Learned estimates of DFT results for materials that may not exist (not calculations).

ML-r2SCAN+rVV10 with HSE06 band edges run on 4H SiC(0001)A with a PtCoO2(0001) overlayer (remark: this method failed a lab check) finished: n-type Schottky barrier = 1.8 eV
ML-r2SCAN+rVV10 with HSE06 band edges run on YAlO3(001) with an Al(111) overlayer (remark: this method failed a lab check) finished: n-type Schottky barrier = 2.8 eV
ML-r2SCAN+rVV10 with HSE06 band edges run on KMnF3(100) with a RuAl(100) overlayer (remark: this method failed a lab check) finished: n-type Schottky barrier = 2.8 eV
ML-r2SCAN+rVV10 with HSE06 band edges run on InGaZnO4(11-20) with a WC(10-10) overlayer (remark: this method failed a lab check) finished: n-type Schottky barrier = 0.2 eV
ML-r2SCAN+rVV10 with HSE06 band edges run on P63/mmc Hf(0001) on Cc Cu2SiSe3(010) (remark: this method failed a lab check) finished: n-type Schottky barrier = 0.4 eV
ML-r2SCAN+rVV10 with HSE06 band edges run on RuSe2(100) with a Ta2Ni(101) overlayer (remark: this method failed a lab check) finished: n-type Schottky barrier = -0.2 eV
ML-r2SCAN+rVV10 with HSE06 band edges run on CaCrO4(100) with a Mo(100) overlayer (remark: this method failed a lab check) finished: n-type Schottky barrier = 0.2 eV
ML-r2SCAN+rVV10 with HSE06 band edges run on P6/mmm ThNi2(10-11) on P21/c HfO2(10-1) (remark: this method failed a lab check) finished: n-type Schottky barrier = 1.5 eV
ML-r2SCAN+rVV10 with HSE06 band edges run on P-3m1 Zr5Te6(11-20) on P-3m1 La2O3(0001) (remark: this method failed a lab check) finished: n-type Schottky barrier = 1.3 eV
ML-r2SCAN+rVV10 with HSE06 band edges run on Ga4GeO8(20-1) with a MgPd(111) overlayer (remark: this method failed a lab check) finished: n-type Schottky barrier = 0.0 eV
ML-r2SCAN+rVV10 with HSE06 band edges run on Fm-3m Au(110) on C2/c SrGa4O7(001) (remark: this method failed a lab check) finished: n-type Schottky barrier = 1.9 eV
ML-r2SCAN+rVV10 with HSE06 band edges run on CaO(100) with a ThNi2(10-10) overlayer (remark: this method failed a lab check) finished: n-type Schottky barrier = 2.0 eV